Task: estimate the ML-r²SCAN+rVV10 result for NbHTeSe (R3m).
Answer: hole mass 0.82 m_e

Task: estimate the ML-r2SCAN result for Li2Mn3CdCo2O11 (Amm2).
Answer: hole mass 4.6 m_e

Q: What does ML-r2SCAN give for barium yttrium sulfide (Ba2Y2S5) (Pbam)?
A: The hole mass is 1.11 m_e.

Task: estimate the ML-r²SCAN+U result for Li2V11Cr6In3O38 (R3).
Answer: hole mass 13.5 m_e

Q: What does ML-r2SCAN give for Fr3NaC3O6F4 (P21/m)?
A: The hole mass is 16.9 m_e.

Task: estimate the ML-r²SCAN+U result for potassium zinc bromide (KZnBr3) (P63/mmc).
Answer: hole mass 1.58 m_e

Q: What does ML-r2SCAN give for Ba2PaO3N (Immm)?
A: The hole mass is 0.88 m_e.

Task: estimate the ML-r2SCAN result for cesium tantalum vanadium nitride (Cs2TaVN4) (P31c).
Answer: hole mass 1.08 m_e

Task: estimate the ML-r2SCAN result for La2As4O13 (C2/c).
Answer: hole mass 7.4 m_e

Task: estimate the ML-r²SCAN+U+rVV10 result for potassium manganese cobalt chloride (K9MnCo2Cl15) (Pnma).
Answer: hole mass 22.2 m_e

Q: What does ML-r²SCAN+U give for manganese pyrovanadate (Mn2V2O7) (P21/c)?
A: The hole mass is 6.1 m_e.

Task: estimate the ML-r2SCAN result for Tl2Zr(PO4)2 (P-3).
Answer: hole mass 4.4 m_e

Q: What does ML-r2SCAN give for sodium rhodium fluoride (Na3RhF6) (Fmmm)?
A: The hole mass is 20.9 m_e.

Q: What does ML-r2SCAN give for Na2BeB2O5 (C2/c)?
A: The hole mass is 6.6 m_e.

Q: What does ML-r²SCAN+rVV10 give for strontium scandium titanium sulfide (SrSc2TiS6) (P21)?
A: The hole mass is 0.77 m_e.

Task: estimate the ML-r²SCAN+U result for tantalum platinum oxide (TaPtO4) (P2/c).
Answer: hole mass 2.02 m_e